Estimated by a model fitted to DFT

| Compound | System | Functional | Result |
|---|---|---|---|
| rutile SnO2 | first-neighbour pair formed by substitutional Ca on the Sn site and Fe occupying one Sn site | ML-estimated HSE06 | energy released by the reaction Ca_Sn(0) + Fe_Sn(+1) → Ca_Sn–Fe_Sn(+1) 0.97 eV |
| polar orthorhombic HfO2 | C_Hf-F_O pair | surrogate HSE06 | binding energy of the pair in charge state +1 0.87 eV |